Output of a DFT surrogate for materials that may not exist (not first-principles results)

1. Cd2Al2S5 (space group P21): ML-r²SCANh formation energy -1.09 eV per atom
2. Mn₄Fe₂H₃O₁₂ (space group C2): ML-r²SCAN+U formation energy -1.68 eV per atom